According to ML-HSE, the (1 0 2) surface of MgHgZn2Se4 (space group I-42m) (from the bulk band edges) has an ionization energy of 6.31 eV.

According to ML-r²SCAN, the (121) surface of Pb7Sb2F20 (space group Imm2) (from the bulk band edges) has an ionization energy of 7.28 eV.

At the ML-HSE level, the (3 0 1) surface of SbMg2PO6 (space group Pnma) (from the bulk band edges) shows an ionization energy of 7.34 eV.

At the ML-HSE level, the (0001) surface of CdSiTe3 (space group P-31m) (from the bulk band edges) shows an ionization energy of 5.50 eV.

According to ML-r2SCAN+rVV10, the (0 1 -1) surface of bismuth tetrathiophosphate (space group P-1) (from the bulk band edges) has an ionization energy of 6.39 eV.

According to ML-r²SCAN, the (0 0 1) surface of MgSO3·2H2O (space group P21/c) (from the bulk band edges) has an ionization energy of 7.46 eV.

At the ML-r²SCAN level, the (1 0 0) surface of tungstic oxide (space group P21/c) (from the bulk band edges) shows an ionization energy of 8.50 eV.

At the ML-r²SCAN level, the (3 1 -2) surface of SrZn(O2)2 (space group C2/m) (from the bulk band edges) shows an ionization energy of 4.93 eV.

At the ML-HSE level, the (1 1 0) surface of ZnGa2 (space group P42/mnm) (from the bulk band edges) shows an ionization energy of 4.96 eV.

According to ML-r²SCAN, the (1 1 -1) surface of Sr3Al4O9 (space group Pm) (from the bulk band edges) has an ionization energy of 5.86 eV.

At the ML-HSE level, the (101) surface of C7H4Ag2O6S (space group P-1) (from the bulk band edges) shows an ionization energy of 6.54 eV.

According to ML-HSE, the (31-42) surface of Sr6LuGa(BO3)6 (space group R-3) (from the bulk band edges) has an ionization energy of 7.07 eV.

According to ML-r²SCAN, the (1 1 2) surface of Ba2Ca(NbO4)2 (space group C2/m) (from the bulk band edges) has an ionization energy of 6.71 eV.

According to ML-r²SCAN, the (0 0 1) surface of Zn3GaN3 (space group P21/c) (from the bulk band edges) has an ionization energy of 4.35 eV.

According to ML-HSE, the (1 0 0) surface of calcium monoaluminate (space group Cmcm) (from the bulk band edges) has an ionization energy of 6.43 eV.

At the ML-r²SCAN level, the (001) surface of FePS (space group P21/c) (from the bulk band edges) shows an ionization energy of 5.53 eV.